# Neural-network predictions for possibly hypothetical materials

We ran ML-r2SCAN+rVV10 on Fm-3m LaTe(100) on R-3m NaRhO2(0001) (remark: this method failed a lab check) and found that its work of separation W_sep is 0.52 J/m2.
We ran ML-r2SCAN+rVV10 on hexagonal GaN(10-10) covered by monoclinic HfZrO4(001) [ferroelectric hafnia (100)] (remark: this method failed a lab check) and found that its work of separation W_sep is 1.79 J/m2.
We ran ML-r2SCAN+rVV10 on hexagonal SrIn2P2(0001) covered by hexagonal Tb(10-11) (remark: this method failed a lab check) and found that its work of separation W_sep is 2.66 J/m2.
We ran ML-r2SCAN+rVV10 on orthorhombic InGaN2(010) [wurtzite (10-10)] covered by orthorhombic Ir2Si(001) (remark: this method failed a lab check) and found that its work of separation W_sep is 2.87 J/m2.
When orthorhombic PtF4(010) covered by tetragonal Pb2ZrTiO6(110) [perovskite (100)] is calculated with ML-r2SCAN+rVV10 (remark: this method failed a lab check), the work of separation W_sep is 1.33 J/m2.
When orthorhombic Ca2SnO4(101) covered by chalcopyrite MgGeAs2(110) is calculated with ML-r2SCAN+rVV10 (remark: this method failed a lab check), the work of separation W_sep is 1.12 J/m2.
We ran ML-r2SCAN+rVV10 on Fm-3m Co2MnSi(110) on Pnma BiCuS2(001) (remark: this method failed a lab check) and found that its work of separation W_sep is 1.72 J/m2.
When monoclinic TaON(100) covered by tetragonal YSi2(101) is calculated with ML-r2SCAN+rVV10 (remark: this method failed a lab check), the work of separation W_sep is 1.64 J/m2.